Surrogate-model predictions

NaPO3 (sodium metaphosphate) (P-1, No. 2), Mg_Na defect, in the growth that favours it most
functional: ML-r2SCAN with HSE06 band edges
remark: further charges may be stable
formation energy with the Fermi level at midgap: 0.5 eV

AgCuS (silver copper sulfide) (Pnma, No. 62), Se_S defect, in the growth that favours it most
functional: ML-r2SCAN with HSE06 band edges
remark: further charges may be stable
formation energy with the Fermi level at midgap: 0.2 eV

Mg2CdBe2Te5 (I-4m2, No. 119), Li_Cd defect, in the growth that favours it most
functional: ML-r2SCAN+rVV10 with HSE06 band edges
remark: further charges may be stable
formation energy with the Fermi level at midgap: -0.3 eV

GaAlP2 (R3m), Fe on Ga's site, in the growth that favours it most
functional: ML-r2SCAN with HSE06 band edges
remark: further charges may be stable
formation energy with the Fermi level at midgap: 1.4 eV